a-GeSiOxNy (Ge:Si = 71:29, O:N = 81:19)
functional: ML-r²SCAN with HSE06's shift
remark: a learned potential made the glass; this method failed a lab check
estimated optical band gap Eg from the Tauc plot: 4.2 eV

SrMoO3(110) (cubic perovskite structure) covered by Pb(001)
functional: ML-r²SCAN+rVV10
remark: this method failed a lab check
work of separation W_sep: 0.7 J m⁻²